Surrogate-model predictions

{"compound": "ordered Hf0.5Zr0.5O2", "space_group": "No. 7", "system": "Hf(O)-N(O) complex, atomically ordered alloy", "method": "ML-estimated HSE06", "remark": "shallow levels aren't counted", "transition level above valence band (+5/+3) [eV]": 2.58}
{"compound": "β-Si3N4", "system": "B(Si)-C(N) complex", "method": "estimated HSE06", "remark": "shallow levels aren't counted", "transition level above valence band (+1/0) [eV]": 0.72}
{"compound": "BN", "space_group": "No. 216", "system": "Zr(B)-B(i) complex", "method": "ML-predicted HSE06", "remark": "shallow levels aren't counted", "transition level above valence band (+1/0) [eV]": 3.38}
{"compound": "InGaZnO4", "space_group": "No. 10", "system": "Na(In)-P(Ga) complex, atomically ordered alloy", "method": "ML-predicted HSE06", "remark": "shallow levels aren't counted", "transition level above valence band (+2/+1) [eV]": 0.05}
{"compound": "α-quartz GeO2", "space_group": "P3121", "system": "vacancy of O next to interstitial Ni", "method": "ML-estimated HSE06", "remark": "shallow levels aren't counted", "transition level above valence band (+2/+1) [eV]": 2.48}
{"compound": "A-type La2O3", "system": "Sc(La)-V(La) complex", "method": "ML-estimated HSE06", "remark": "shallow levels aren't counted", "transition level above valence band (0/-1) [eV]": 1}
{"compound": "wurtzite GaN", "space_group": "No. 186", "system": "Y(Ga)-V(N) complex", "method": "ML-HSE06", "remark": "shallow levels aren't counted", "transition level above valence band (+2/+1) [eV]": 0.49}
{"compound": "monoclinic HfO2", "space_group": "P21/c", "system": "Al on Hf's site next to P on Hf's site", "method": "ML-HSE06", "remark": "shallow levels aren't counted", "transition level above valence band (0/-2) [eV]": 4.3}
{"compound": "diamond-cubic Ge", "space_group": "No. 227", "system": "Au(Ge)-C(Ge) complex", "method": "ML-estimated HSE06", "remark": "shallow levels aren't counted", "transition level above valence band (0/-1) [eV]": 0.19}
{"compound": "zinc-blende GaAs", "space_group": "No. 216", "system": "Se(As)-V(As) complex", "method": "ML-estimated HSE06", "remark": "shallow levels aren't counted", "transition level above valence band (+2/0) [eV]": 0.48}
{"compound": "diamond cubic Si", "system": "Al(Si)-V(Si) complex", "method": "surrogate HSE06", "remark": "shallow levels aren't counted", "transition level above valence band (0/-1) [eV]": 0.57}
{"compound": "wurtzite BeO", "space_group": "No. 186", "system": "B(Be)-Re(Be) complex", "method": "ML-estimated HSE06", "remark": "shallow levels aren't counted", "transition level above valence band (+3/+2) [eV]": 3.12}
{"compound": "α-CaF2", "system": "Y(Ca)-N(i) complex", "method": "ML-HSE06", "remark": "shallow levels aren't counted", "transition level above valence band (+3/+2) [eV]": 1.85}
{"compound": "MgO", "space_group": "Fm-3m", "system": "C on O's site next to Na on Mg's site", "method": "ML-predicted HSE06", "remark": "shallow levels aren't counted", "transition level above valence band (+3/+2) [eV]": 2.1}
{"compound": "wurtzite AlN", "space_group": "P63mc", "system": "Be on Al's site next to Sr on Al's site", "method": "surrogate HSE06", "remark": "shallow levels aren't counted", "transition level above valence band (+2/+1) [eV]": 0.01}
{"compound": "hafnon (HfSiO4)", "system": "N(O)-Na(Hf) complex", "method": "ML-estimated HSE06", "remark": "shallow levels aren't counted", "transition level above valence band (+1/-1) [eV]": 2.11}
{"compound": "alpha-Al2O3", "system": "N(O)-Sn(Al) complex", "method": "estimated HSE06", "remark": "shallow levels aren't counted", "transition level above valence band (+2/+1) [eV]": 0.86}
{"compound": "4H-SiC", "space_group": "No. 186", "system": "Ti(Si)-W(Si) complex", "method": "surrogate HSE06", "remark": "shallow levels aren't counted", "transition level above valence band (+2/+1) [eV]": 1.16}
{"compound": "ZrSiO4", "space_group": "No. 141", "system": "As(Zr)-F(O) complex", "method": "ML-HSE06", "remark": "shallow levels aren't counted", "transition level above valence band (0/-2) [eV]": 5.22}
{"compound": "monoclinic ZrO2", "system": "Mg(Zr)-O(i) complex", "method": "surrogate HSE06", "remark": "shallow levels aren't counted", "transition level above valence band (+1/0) [eV]": 1}
{"compound": "C", "space_group": "Fd-3m", "system": "P on C's site next to interstitial Fe", "method": "ML-HSE06", "remark": "shallow levels aren't counted", "transition level above valence band (+2/+1) [eV]": 2.24}
{"compound": "zinc-blende GaP", "system": "Be(Ga)-C(i) complex", "method": "ML-HSE06", "remark": "shallow levels aren't counted", "transition level above valence band (0/-1) [eV]": 1.16}
{"compound": "wurtzite ZnO", "space_group": "P63mc", "system": "Ga on O's site next to Ga on Zn's site", "method": "ML-predicted HSE06", "remark": "shallow levels aren't counted", "transition level above valence band (+4/+2) [eV]": 0.46}
{"compound": "cubic BAs", "system": "Mg(B)-Sc(B) complex", "method": "ML-predicted HSE06", "remark": "shallow levels aren't counted", "transition level above valence band (0/-1) [eV]": 0.22}